Note: every value here is a machine-learned estimate of the named method's result; none was calculated or measured. Some random noise has been added.

In this work, the binding energy for the 1NN complex of a single vacancy with the Re_Si substitutional defect in silicon (remark: all defects neutral) at the estimated HSE06 level is about 2.26 eV.
For the binding energy (separated minus paired, all defects neutral) for Mg on the Ge sublattice next to Zr on the Si sublattice in SiGe, ordered as zinc blende (the real alloy is random), the estimated HSE06 value is 2.0 eV.
As for Br at a site normally held by Ge and Sb at a site normally held by Ge side by side in germanium (remark: all defects neutral), the pair binding energy with estimated HSE06 comes out at about 1.46 eV.
The estimated HSE06 functional places the trap binding energy (last interstitial only, all species neutral, positive if trapped) for a single Cl interstitial added to a complex of one vacancy and two C on adjoining lattice sites in silicon at 4.58 eV.
If estimated HSE06 is used for a defect pair in SiGe (F-43m) with a single Ag atom replacing Si next to an interstitial Ni atom, the resulting neutral-pair binding energy (positive when the pair is more stable than its separate neutral parts) is about 1.60 eV.
Applied to the nearest-neighbour pair of an interstitial Pt atom and a single Be atom replacing Ge in germanium, estimated HSE06 gives the pair binding strength (energy by which the neutral pair lies below its separate neutral constituents) as about 1.1 eV.
This section concerns a pair of adjacent defects in SiGe (F-43m) comprising one Al atom in place of a host Si atom and substitutional Au on the Ge site, whose pair dissociation energy (energy needed to split the neutral pair into isolated neutral defects) in estimated HSE06 is 0.76 eV.
In the estimated HSE06 description of the 1NN complex of Re at a site normally held by Si with interstitial Mn in SiGe, ordered as zinc blende (the real alloy is random), the neutral-state binding energy is about 1.78 eV.
The estimated HSE06 number for the total vacancy-dopant binding energy of a monovacancy with one P and two Be substituted in its first shell in silicon (remark: all defects neutral) is 4.94 eV.
